## Ag<sub>2</sub>AsF<sub>5</sub>·H<sub>2</sub>O [P-1]
ML-r2SCAN+U results
formation enthalpy: -1.55 eV/atom

## YScO<sub>3</sub>(100) (Pnma) on Mg<sub>2</sub>Sn(111) (Fm-3m)
ML-r2SCAN+rVV10 with HSE06 band edges results
barrier height for holes going from YScO<sub>3</sub> to Mg<sub>2</sub>Sn: -4.41 eV

## amorphous Sb27Si49S24
ML-r2SCAN+rVV10 results
remark: a learned potential made the glass
Young's modulus of elasticity: 49.2 GPa

## titanium containing dissolved lanthanum at 550 kelvin
ML-DFT-r2SCAN results
ΔG<sub>seg</sub> (bulk → GB): -0.44 eV

## LiHgZn<sub>3</sub>InS<sub>6</sub>(010) surface [Pm]
ML-r2SCAN+rVV10 results
surface energy per unit area: 0.54 J/m2

## La<sub>5</sub>Ga<sub>3</sub> [I4/mcm]
ML-DFT-r2SCAN results
predicted bandgap energy: 0.00 eV

## HfTa<sub>2</sub>Ag<sub>6</sub>Au<sub>2</sub>Se<sub>6</sub>S<sub>5</sub> [P-1], vacancy on the selenium sublattice (V<sub>Se</sub>), in the growth environment that most promotes this defect
ML-r2SCAN+rVV10 with HSE06 band edges results
remark: further charges may be stable
defect formation energy with E<sub>F</sub> halfway between the VBM and CBM: 1.98 eV

## Pt<sub>2</sub>TiS<sub>4</sub> [P2<sub>1</sub>/c], (Pt_Ti + Ti_Pt) defect complex, charge: 0
ML-r2SCAN+rVV10 results
total energy change on exchanging the positions of two nearby atoms: 2.06 eV